Machine-learning estimates, not calculations

We ran ML-predicted r2SCAN+rVV10 on Pnnm In4Se3(100) on R-3m NaLuS2(10-14) and found that its ideal work of separation is 0.72 J m-2.

When a Pd7Se2(100)/Cu3Au(110) junction is calculated with ML-predicted r2SCAN+rVV10, the ideal work of separation is 2.74 J m-2.

We ran ML-predicted r2SCAN+rVV10 on a Ta6S(001)/pentatitanium trisilicide (10-10) junction and found that its ideal work of separation is 4.12 J m-2.

We ran ML-predicted r2SCAN+rVV10 on a scandium monosulfide (100)/titanium digermanide (001) junction and found that its ideal work of separation is 1.47 J m-2.

We ran ML-predicted r2SCAN+rVV10 on R-3m Sb(01-15) on Im-3m V(110) and found that its ideal work of separation is 2.71 J m-2.

We ran ML-predicted r2SCAN+rVV10 on a PtSb(10-10)/lanthanum monosulfide (100) junction and found that its ideal work of separation is 1.48 J m-2.

We ran ML-predicted r2SCAN+rVV10 on a copper(111)/lanthanum phosphide (100) junction (remark: this method failed a lab check: work of separation) and found that its ideal work of separation is 1.79 J m-2.

When the interface between copper(001) and quartz-structured germanium dioxide (0001) is calculated with ML-predicted r2SCAN+rVV10 (remark: this method failed a lab check: a work of adhesion's change between two substrates), the ideal work of separation is 0.53 J m-2.

When a VNi3(101)/ruthenium(10-11) junction is calculated with ML-predicted r2SCAN+rVV10, the ideal work of separation is 5.85 J m-2.

We ran ML-predicted r2SCAN+rVV10 on a ruthenium disulfide (100)/NaErS2(10-14) junction and found that its ideal work of separation is 0.91 J m-2.

We ran ML-predicted r2SCAN+rVV10 on the interface between cerium(001) and tin dioxide (100) (remark: this method failed a lab check: a work of adhesion's change between two substrates) and found that its ideal work of separation is 5.25 J m-2.

We ran ML-predicted r2SCAN+rVV10 on a zirconium monogermanide (110)/arsenic(0001) junction and found that its ideal work of separation is 1.06 J m-2.

When a ruthenium aluminide (100)/calcium bromide (010) junction is calculated with ML-predicted r2SCAN+rVV10 (remark: this method failed a lab check: work of separation), the ideal work of separation is 1.03 J m-2.

When a tungsten disulfide (0001)/tetragonal barium titanate (100) junction is calculated with ML-predicted r2SCAN+rVV10, the ideal work of separation is 0.57 J m-2.

When a Sb2Te(0001)/BaCu2Se2(101) junction is calculated with ML-predicted r2SCAN+rVV10 (remark: this method failed a lab check: work of separation), the ideal work of separation is 0.45 J m-2.

We ran ML-predicted r2SCAN+rVV10 on a FeAl6(001)/yttrium diboride (10-11) junction and found that its ideal work of separation is 2.64 J m-2.

We ran ML-predicted r2SCAN+rVV10 on a LaZn(110)/potassium chloride (110) junction (remark: this method failed a lab check: work of separation) and found that its ideal work of separation is 0.47 J m-2.

We ran ML-predicted r2SCAN+rVV10 on a BaMoO3(100)/TaIr3(100) junction and found that its ideal work of separation is 3.79 J m-2.

When P6/mmm LaGa2(0001) on Fddd TiSi2(001) is calculated with ML-predicted r2SCAN+rVV10, the ideal work of separation is 2.7 J m-2.

When a triiron silicide (100)/molybdenum monoboride (001) junction is calculated with ML-predicted r2SCAN+rVV10, the ideal work of separation is 5.14 J m-2.

We ran ML-predicted r2SCAN+rVV10 on the interface between bismuth(0001) and gallium phosphate (01−12) (remark: this method failed a lab check: a work of adhesion's change between two substrates) and found that its ideal work of separation is 0.27 J m-2.

We ran ML-predicted r2SCAN+rVV10 on an actinium(110)/beryllium(0001) junction and found that its ideal work of separation is 2.05 J m-2.

When a niobium diantimonide (001)/dicalcium silicate (010) junction is calculated with ML-predicted r2SCAN+rVV10 (remark: this method failed a lab check: work of separation), the ideal work of separation is 1.4 J m-2.

We ran ML-predicted r2SCAN+rVV10 on a dihafnium silicide (101)/silver aluminum telluride (101) junction (remark: this method failed a lab check: work of separation) and found that its ideal work of separation is 1.78 J m-2.